README: all listed values are machine-learned estimates of what the stated method would give and should not be cited as calculations or measurements. Some random noise has been added.

With ML-HSE06, the binding energy of the added interstitial for silicon containing the Na interstitial attached to the Zn2V complex (remark: all defects neutral) is 2.87 eV.
The ML-HSE06 number for the neutral binding energy (referenced to the two isolated neutral defects, positive if pairing is favoured) of a defect pair in SiGe, ordered as zinc blende (the real alloy is random) with In substituting for Si next to one Ru atom in place of a host Ge atom is -0.4 eV.
Here the work of separation for an overlayer of Cd(0001) on polar orthorhombic hafnia-type ZrO2(100) with a sheet density of 9.1e14 B atoms per cm² at the buried interface (remark: not checked against measurements) is given by ML-r2SCAN as 0.24 J/m2.
ML-r2SCAN+rVV10 | the La(111)/rock salt-type TiN(001) boundary decorated with C impurities at 9.5e14 cm⁻² (remark: this method has passed no lab check, and failed one on pairs that react) | relaxed separation energy per unit area | about 0.6 J/m2
With exchange and correlation described by ML-r2SCAN+rVV10, the relaxed separation energy per unit area for Sn(100) on rhombohedral MoB2-type MoB2(10-14) with a sheet density of 9.6e14 Al atoms per cm² between them (remark: this method has passed no lab check, and failed one on pairs that react) is 1.55 J/m2.
